Machine-learning estimates, not calculations

Fm-3m Co2FeAl(100) on Fd-3m MgRh2O4(100) by ML-estimated r2SCAN+rVV10 (remark: this method failed a lab check: work of separation) => work of separation 3.56 J/m²
V3Sn(100) covered by Ca(100) by ML-estimated r2SCAN+rVV10 => work of separation 1.97 J/m²
Fm-3m Pd(111) on R-3m HgIn(10-14) by ML-estimated r2SCAN+rVV10 => work of separation 2.82 J/m²
Al3Sc(111) deposited on ZnF2(100) by ML-estimated r2SCAN+rVV10 (remark: this method has passed no lab check, and failed one on pairs that react) => work of separation 1.17 J/m²
Th3P4(110) covered by Mo5Si3(110) by ML-estimated r2SCAN+rVV10 (remark: this method failed a lab check: work of separation) => work of separation 2.97 J/m²
ZrGe2(010) covered by ZrRu(100) by ML-estimated r2SCAN+rVV10 => work of separation 3.9 J/m²